Predictions of a model fitted to DFT.

ML-DFT-r2SCAN predicts that ZnTa63N64 (Fm-3m) has a ΔHf of -1.01 eV atom⁻¹.
ML-r²SCAN+rVV10 gives Au(111) on a SrO(110) (rock salt structure) substrate (remark: this method failed a lab check) a work of separation of 1.19 J m-2.
ML-r²SCAN+rVV10 gives Y2MgSb4 (P-4m2, tetragonal) a G of 31.9 GPa.
ML-DFT-r2SCAN gives Ir4Al8B (I4_1/acd, tetragonal) a bulk modulus B of 186 GPa.